These calculated values have been blurred a little, so none is exact

1. 3C-SiC, substitutional C on the Si site and a vacancy left by a missing Si atom on neighbouring sites: approximate HSE06 (remark: C_Si–v_Si(+1) can rearrange into a lower defect; C_Si–v_Si can rearrange into a lower defect; v_Si(+1) can rearrange into a lower defect; v_Si can rearrange into a lower defect) binding energy (attraction positive) for C_Si(0) + v_Si(+1) → C_Si–v_Si(+1) 0.97 eV
2. β-Ga2O3, nearest-neighbour configuration of a vacant O site and In at a site normally held by Ga: approximate HSE06 binding energy for all-neutral constituents 0.51 eV
3. ZrSiO4 (I41/amd), O monovacancy next to substitutional P on the Si site: approximate HSE06 fixed-charge binding energy (q = +1) 0.33 eV
4. wurtzite BeO (P63mc), Li on Be's site next to interstitial H: approximate HSE06 E_B (neutral) 6.57 eV
5. zinc-blende BAs, nearest-neighbour configuration of one H atom in an interstitial position and the H interstitial: approximate HSE06 binding energy (positive if they attract) (H_i(0) + H_i(0) → H_i–H_i(0)) 2.07 eV
6. diamond, B_C-C_i complex: approximate HSE06 Fermi-level-dependent binding energy at the valence band's top 3.05 eV
7. m-ZrO2, Si on Zr's site next to Ti on Zr's site: approximate HSE06 binding energy of the +1 complex 0.42 eV
8. zinc-blende BN, nearest-neighbor pair of silicon in place of one boron atom and a Be_B substitution: approximate HSE06 complex binding energy for total charge 0 1.05 eV
9. wurtzite ZnO, nearest-neighbour configuration of Cl substituting for O and substitutional F on the O site: approximate HSE06 charge-neutral pair binding energy -0.45 eV
10. zinc-blende ZnS, Ag on Zn's site next to Na on Zn's site: approximate HSE06 binding energy with the Fermi level at mid-gap -0.59 eV
11. zinc-blende GaAs (F-43m), complex of In in place of one Ga atom and Se at an As site: approximate HSE06 binding energy (positive if they attract) (between neutral defects) 0.29 eV
12. rhombohedral LaAlO3, Mg on Al's site next to Mg on Al's site: approximate HSE06 (remark: the host may rearrange around Mg_Al–Mg_Al(0)) binding energy in the neutral charge state 0.54 eV
13. beta-Si3N4 (P63/m), O substituting for N paired with P on the Si site: approximate HSE06 binding energy (positive if they attract) (Fermi level at mid-gap) 0.91 eV
14. silicon, complex of Ga in place of one Si atom and a vacant Si site: approximate HSE06 binding energy (positive if they attract) (between neutral defects) 0.97 eV
15. monoclinic HfO2, complex of La on the Hf site and Y replacing a Hf atom: approximate HSE06 (remark: the host may rearrange around La_Hf–Y_Hf(0)) charge-neutral pair binding energy 0.69 eV
16. alpha-Al2O3 (R-3c), Ti_Al-Y_Al pair: approximate HSE06 binding energy (positive if they attract) (Ti_Al(+1) + Y_Al(+1) → Ti_Al–Y_Al(+2)) 0.12 eV